## Rh₆Ti₂N [Fm3̄m]
ML-DFT-r2SCAN results
remark: without LO-TO splitting
highest Γ-point phonon frequency: 478 cm^-1